Estimates, from a fitted model

For each compound: ML-estimated lattice thermal conductivity κ_L [W/(m K)]; ML-estimated Debye θ [kelvin]; ML-estimated thermal conductivity [W/(cm K)]
Ce2Mg3Cu9P7 | 2.25, 339, 0.0163
CsCdSe3P | 0.54, 145, 0.0054
SrAg4P2 | 0.99, 218, 0.103
LiSiTe2 | 1.91, 183, 0.0195
Sr0.8648In0.0752Fe4Sb12.08 | 1.61, 289, 0.0176
Ag2HgSiTe4 | 0.333, 146, 0.00498
CrGeMo2 (Fm-3m, cubic) | 16.5, 506, 0.357
Sr3Ta2S7 | 1.60, 253, 0.0325
CdBi2S | 0.94, 124, 0.0437
Pr0.728Ce0.182Fe4Sb11.97 | 1.23, 301, 0.0157
Li2.92Na0.08Sb | 1.79, 354, 0.0278
BaSbSe3 | 0.58, 177, 0.0057
Si2.5Ag0.89Ge0.65Te1.95 | 1.65, 231, 0.0120
NdS0.4Te0.6 | 5.5, 220, 0.150
LuSnRh2 | 6.0, 293, 0.358
Tb0.3Sm0.7Ni0.74Bi1.9 | 1.50, 185, 0.092
Gd2Y3Te7 | 1.47, 198, 0.0091
Nb0.85Fe0.1Co0.9Sb (F-43m, cubic) | 3.41, 347, 0.050
Lu0.85Ru3.9Fe0.1Sb12 | 1.46, 262, 0.0178
Pb0.33SSn0.67 | 0.71, 209, 0.0057
NiSb2S | 3.04, 255, 0.110
Ba3Co4Ni2As6 | 4.31, 274, 0.127
Si3HgSe3S4 | 1.36, 183, 0.0120
MgCd2As2 | 1.03, 231, 0.0174